Surrogate-model predictions

Within surrogate r2SCAN+rVV10, the hexagonal Pd2Ge(10-10)/C11b TaNi2(001) interface is found to have an ideal work of separation of 3.73 J m⁻².

Within surrogate r2SCAN+rVV10, the face-centered cubic Au(100)/tetragonal BaHfN2(001) interface (remark: this method failed a lab check: work of separation) is found to have an ideal work of separation of 1.13 J m⁻².

Within surrogate r2SCAN+rVV10, the H-phase Ti2AlN(0001)/trigonal Pr2O3(01-11) interface (remark: this method failed a lab check: work of separation) is found to have an ideal work of separation of 2.02 J m⁻².

Within surrogate r2SCAN+rVV10, the cubic AlAs(110)/tetragonal Ga2AsP(112) [zincblende (110)] interface is found to have an ideal work of separation of 1.98 J m⁻².

Within surrogate r2SCAN+rVV10, the hexagonal C(0001)/tetragonal Ba2ZrO4(001) interface (remark: this method failed a lab check: work of separation) is found to have an ideal work of separation of 0.45 J m⁻².

Within surrogate r2SCAN+rVV10, the rhombohedral RbHoSe2(10-11)/rhombohedral Ba2NF(10-14) interface is found to have an ideal work of separation of 0.53 J m⁻².

Ti-terminated 211 MAX-type Ti2SC(0001) covered by Co(0001) was studied in surrogate r2SCAN+rVV10 (remark: this method has passed no lab check, and failed one on pairs that react), where its ideal work of separation equals 4.69 J m⁻².

the cubic HoTl(100)/tetragonal MoSi2(001) interface was studied in surrogate r2SCAN+rVV10, where its ideal work of separation equals 3.45 J m⁻².

the orthorhombic PtGe2(010)/tetragonal Co2B(110) interface was studied in surrogate r2SCAN+rVV10, where its ideal work of separation equals 3.48 J m⁻².

the cubic LiZn(111)/hexagonal La(0001) interface was studied in surrogate r2SCAN+rVV10, where its ideal work of separation equals 1.47 J m⁻².

Within surrogate r2SCAN+rVV10, the hexagonal LaSeF(0001)/rhombohedral BaSnF6(11-20) interface is found to have an ideal work of separation of 0.69 J m⁻².

Within surrogate r2SCAN+rVV10, the face-centered cubic Pb(100)/trigonal Ti2O(0001) interface is found to have an ideal work of separation of 2.25 J m⁻².

F-43m ZnS(110) on R-3m LiCoO2(10-14) was studied in surrogate r2SCAN+rVV10, where its ideal work of separation equals 0.61 J m⁻².

Within surrogate r2SCAN+rVV10, the cubic Ag2O(110)/PbFCl-type LaSF(001) interface is found to have an ideal work of separation of 1.16 J m⁻².

Within surrogate r2SCAN+rVV10, the cubic YPt3(111)/monoclinic ScAl3N4(010) [wurtzite (11-20)] interface (remark: this method failed a lab check: work of separation) is found to have an ideal work of separation of 2.14 J m⁻².

Pnma TiB(101) on R-3m Bi(0001) was studied in surrogate r2SCAN+rVV10, where its ideal work of separation equals 2.23 J m⁻².

Within surrogate r2SCAN+rVV10, the tetragonal CoGa3(111)/B32 LiGa(111) interface is found to have an ideal work of separation of 1.53 J m⁻².

Within surrogate r2SCAN+rVV10, Fm-3m TaN(100) on R-3m B(01-12) (remark: this method failed a lab check: work of separation) is found to have an ideal work of separation of 3.11 J m⁻².

I4/mcm Mo5Ge3(110) on P3221 SiO2(10-11) was studied in surrogate r2SCAN+rVV10 (remark: this method failed a lab check: work of separation), where its ideal work of separation equals 2.84 J m⁻².

the B1 HoS(100)/rutile-type IrO2(110) interface was studied in surrogate r2SCAN+rVV10, where its ideal work of separation equals 3.18 J m⁻².

Fm-3m TaN(100) on Cmc21 BaZnF4(110) was studied in surrogate r2SCAN+rVV10 (remark: this method failed a lab check: work of separation), where its ideal work of separation equals 1.21 J m⁻².

Within surrogate r2SCAN+rVV10, the monoclinic PbTi3O7(001)/orthorhombic Ag3PSe4(010) interface is found to have an ideal work of separation of 0.51 J m⁻².

Within surrogate r2SCAN+rVV10, P4/mmm NbRu(101) on Pbcn Mo2C(101) is found to have an ideal work of separation of 4.8 J m⁻².

Within surrogate r2SCAN+rVV10, the orthorhombic Ru5Si3(110)/cubic AgCl(110) interface (remark: this method failed a lab check: work of separation) is found to have an ideal work of separation of 1.88 J m⁻².

Within surrogate r2SCAN+rVV10, the tetragonal NbPd3(001)/tetragonal Sr2Nb5O9(001) interface is found to have an ideal work of separation of 1.92 J m⁻².

the hexagonal PtSn(10-10)/FeB-type ZrGe(010) interface was studied in surrogate r2SCAN+rVV10, where its ideal work of separation equals 1.78 J m⁻².

Within surrogate r2SCAN+rVV10, F-43m GaAs(100) on I-42d MgSiAs2(001) is found to have an ideal work of separation of 1.89 J m⁻².

Within surrogate r2SCAN+rVV10, Im-3m W(111) on Fd-3m Ti2C(111) is found to have an ideal work of separation of 4.63 J m⁻².

the hexagonal Ho(10-10)/hexagonal Zr(0001) interface was studied in surrogate r2SCAN+rVV10, where its ideal work of separation equals 2.85 J m⁻².

Within surrogate r2SCAN+rVV10, the rhombohedral CuGaO2(01-12)/SnSe(010) [Cmcm] interface is found to have an ideal work of separation of 0.64 J m⁻².

the tetragonal BaNb4O6(001)/orthorhombic Cu3Ge(001) interface was studied in surrogate r2SCAN+rVV10, where its ideal work of separation equals 1.14 J m⁻².

Within surrogate r2SCAN+rVV10, the orthorhombic SrGd2O4(001)/orthorhombic BeSiN2(010) interface is found to have an ideal work of separation of 2.11 J m⁻².